Estimates for ideal, clean interfaces

At the ML-r2SCAN+rVV10 level, a film of Ti₂N (110) [P4₂/mnm] on Al₅C₃N (0001) [P6₃/mmc] (remark: this method failed a lab check: work of separation) shows a work per unit area to separate the interface into two free surfaces of 2.59 J/m². According to ML-r2SCAN+rVV10, a film of ErMg (110) [Pm3̄m] on Zr₃Si (100) [P4₂/n] has a work per unit area to separate the interface into two free surfaces of 2.58 J/m². According to ML-r2SCAN+rVV10, a film of YSi (001) [Cmcm] on TcP₃ (100) [Pnma] (remark: this method failed a lab check: work of separation) has a work per unit area to separate the interface into two free surfaces of 2.04 J/m². At the ML-r2SCAN+rVV10 level, P-3m1 Ta2C(0001) on R-3m Ge4As2Te7(0001) (remark: this method failed a lab check: work of separation) shows a work per unit area to separate the interface into two free surfaces of 2.19 J/m². At the ML-r2SCAN+rVV10 level, Fm-3m Pd(100) on Pca21 Bi2MoO6(110) (remark: this method failed a lab check: work of separation) shows a work per unit area to separate the interface into two free surfaces of 1.22 J/m². According to ML-r2SCAN+rVV10, a film of TiC (100) [Fm3̄m] on Cu₂CdSnTe₄ (001) [I4̄2m] (remark: this method failed a lab check: work of separation) has a work per unit area to separate the interface into two free surfaces of 1.08 J/m². At the ML-r2SCAN+rVV10 level, Pm-3m LaZn(110) on P63/mmc YCuO2(10-10) (remark: this method failed a lab check: work of separation) shows a work per unit area to separate the interface into two free surfaces of 1.28 J/m². At the ML-r2SCAN+rVV10 level, a film of Ru (0001) [P6₃/mmc] on YScO₃ (110) [Pnma] (remark: this method failed a lab check: work of separation) shows a work per unit area to separate the interface into two free surfaces of 1.54 J/m². According to ML-r2SCAN+rVV10, a film of ZrH₂ (101) [I4/mmm] on Hf (101̄0) [P6₃/mmc] has a work per unit area to separate the interface into two free surfaces of 2.72 J/m². At the ML-r2SCAN+rVV10 level, a film of Ni₂Si (100) [Pnma] on Ga (001) [Cmce] shows a work per unit area to separate the interface into two free surfaces of 2.65 J/m². According to ML-r2SCAN+rVV10, a film of KBr (100) [Fm3̄m] on BaZrO₃ (100) [Pm3̄m] has a work per unit area to separate the interface into two free surfaces of 0.44 J/m². At the ML-r2SCAN+rVV10 level, Sr (001) on a lithium niobate-structured LiTaO₃ (112̄0) substrate (remark: this method failed a lab check: a work of adhesion's change between two substrates) shows a reversible work per unit area to separate the interface into two free surfaces of 1.31 J/m². According to ML-r2SCAN+rVV10, Be (0001) on an olivine-structured BeAl₂O₄ (100) substrate (remark: this method failed a lab check: a work of adhesion's change between two substrates) has a reversible work per unit area to separate the interface into two free surfaces of 1.76 J/m². According to ML-r2SCAN+rVV10, a film of GeSb₂Te₄ (0001) [R3̄m] on InN (0001)B [P6₃mc] has a work per unit area to separate the interface into two free surfaces of 0.56 J/m². At the ML-r2SCAN+rVV10 level, Im-3m Na(110) on Pnma Ir3Si4(100) shows a work per unit area to separate the interface into two free surfaces of 1.49 J/m². At the ML-r2SCAN+rVV10 level, I4/mmm MoSi2(101) on Fm-3m Li3Sb(100) (remark: this method failed a lab check: work of separation) shows a work per unit area to separate the interface into two free surfaces of 1.45 J/m². According to ML-r2SCAN+rVV10, a film of HfRu (110) [Pm3̄m] on NbP (103) [I4₁md] has a work per unit area to separate the interface into two free surfaces of 3.7 J/m². At the ML-r2SCAN+rVV10 level, a film of Tb (101̄0) [P6₃/mmc] on BaCl₂ (001) [Pnma] (remark: this method failed a lab check: work of separation) shows a work per unit area to separate the interface into two free surfaces of 0.55 J/m². At the ML-r2SCAN+rVV10 level, P63mc ZnO(10-10) on P-1 Mg2V2O7(010) shows a work per unit area to separate the interface into two free surfaces of 1.14 J/m². According to ML-r2SCAN+rVV10, a film of SrNbO₃ (010) [Pnma] on IrGe (011) [Pnma] has a work per unit area to separate the interface into two free surfaces of 2.3 J/m². At the ML-r2SCAN+rVV10 level, a film of TiO₂ (101) [P4₂/mnm] on Cu₂CdSiSe₄ (110) [Pmn2₁] shows a work per unit area to separate the interface into two free surfaces of 0.31 J/m². At the ML-r2SCAN+rVV10 level, a film of Ni₃C (101̄4) [R3̄c] on Mo (100) [Im3̄m] shows a work per unit area to separate the interface into two free surfaces of 5.06 J/m². At the ML-r2SCAN+rVV10 level, a film of Hf (101̄1) [P6₃/mmc] on RuAl (100) [Pm3̄m] shows a work per unit area to separate the interface into two free surfaces of 6.7 J/m². According to ML-r2SCAN+rVV10, a film of TaAs (001) [I4₁md] on Ti (0001) [P6₃/mmc] has a work per unit area to separate the interface into two free surfaces of 3.58 J/m². At the ML-r2SCAN+rVV10 level, a film of Sr (101̄0) [P6₃/mmc] on WS₂ (0001) [P6₃/mmc] (remark: this method failed a lab check: work of separation) shows a work per unit area to separate the interface into two free surfaces of 1.02 J/m². At the ML-r2SCAN+rVV10 level, a film of PaN (100) [Fm3̄m] on PtTe (0001) [R3̄m] shows a work per unit area to separate the interface into two free surfaces of 1.85 J/m². At the ML-r2SCAN+rVV10 level, a film of Ar (100) [Fm3̄m] on KSmS₂ (0001) [R3̄m] shows a work per unit area to separate the interface into two free surfaces of 0.08 J/m². According to ML-r2SCAN+rVV10, Au(001) on MgF2(101) (rutile structure) (remark: this method failed a lab check: a work of adhesion's change between two substrates) has a reversible work per unit area to separate the interface into two free surfaces of 0.47 J/m². According to ML-r2SCAN+rVV10, a film of VNi₃ (001) [I4/mmm] on CsS (011) [Immm] (remark: this method failed a lab check: work of separation) has a work per unit area to separate the interface into two free surfaces of 1.49 J/m². At the ML-r2SCAN+rVV10 level, a film of Ir (111) [Fm3̄m] on K₃Bi (0001) [P6₃/mmc] (remark: this method failed a lab check: work of separation) shows a work per unit area to separate the interface into two free surfaces of 1.36 J/m². According to ML-r2SCAN+rVV10, a film of Ru₄Si₃ (010) [Pnma] on MgAs₄ (100) [P4₁2₁2] (remark: this method failed a lab check: work of separation) has a work per unit area to separate the interface into two free surfaces of 1.83 J/m². According to ML-r2SCAN+rVV10, F-43m TiNiSn(100) on P3121 Te(10-10) has a work per unit area to separate the interface into two free surfaces of 1.86 J/m².